{"compound": "Au9CoMn2", "space_group": "C2/c, No. 15", "method": "ML-r2SCAN meta-GGA", "states at the Fermi level [per eV per atom]": 0.339}
{"compound": "In2Nb", "space_group": "I41/amd, No. 141", "method": "ML-r2SCAN meta-GGA", "Young's modulus [GPa]": 127}
{"compound": "Ni5SiB", "space_group": "Cc", "method": "ML-r2SCAN meta-GGA", "spin polarisation of current [%]": 15}
{"compound": "P4ScTi3", "space_group": "P3m1, No. 156", "method": "ML-r2SCAN meta-GGA", "predicted band gap with spin-orbit coupling [eV]": 0.00}
{"compound": "Mg3ZrRh2", "space_group": "P4/mmm", "method": "ML-r2SCAN meta-GGA", "interband ε2 (0.75 eV)": 54}
{"compound": "BLa3Sc", "space_group": "Pm-3m, No. 221", "method": "ML-r2SCAN meta-GGA", "remark": "probably metallic, and in good metals electrons carry most of the heat", "minimum lattice thermal conductivity [W/(m K)]": 0.438}
{"compound": "VZn2SbAs8Ru", "space_group": "Pnma", "method": "ML-r2SCAN meta-GGA", "hydrostatic bulk modulus [GPa]": 84}
{"compound": "Sc2Cu5ZnNb2", "space_group": "P4/mbm", "method": "ML-r2SCAN meta-GGA", "interband ε2 (1.25 eV)": 29.2}
{"compound": "Hf5Sb2Sn2", "space_group": "Cmce, No. 64", "method": "ML-r2SCAN+rVV10", "cohesive energy [eV/atom]": 5.67}
{"compound": "Ge2Hg18O21Si4", "space_group": "C2/m, No. 12", "method": "ML-r2SCAN meta-GGA", "ionic permittivity": 6.6}
{"compound": "ZnAlO(PO4)", "space_group": "P21/c", "method": "ML-r2SCAN meta-GGA", "elastic constant (C33) [GPa]": 137}
{"compound": "C12H16N2O4S2", "space_group": "P21", "method": "ML-r2SCAN meta-GGA", "electron density of states mass [m_e]": 6.8}
{"compound": "BaFeLa2O6", "space_group": "R-3, No. 148", "system": "at 300 K", "method": "ML-r2SCAN+U", "frequency below which heat is carried (90%) [cm-1]": 390}
{"compound": "Ag2HfMgSe4", "space_group": "I-4, No. 82", "method": "ML-r2SCAN+rVV10", "elastic constant (C12) [GPa]": 48}
{"compound": "AgAu2CuPd4", "space_group": "P4/mmm, No. 123", "method": "ML-r2SCAN meta-GGA", "interband ε2 (3 eV)": 10.2}
{"compound": "K6MnS8Ta", "space_group": "P-43m, No. 215", "method": "ML-r2SCAN+rVV10", "distance to the next valence band of its spin [eV]": 0.000}